Surrogate-model predictions

| Formula | Functional | Remark | Work of separation [J/m²] |
|---|---|---|---|
| Sn(101)/TaON(100) interface | estimated r2SCAN+rVV10 | this method failed a lab check: work of separation | 0.7 |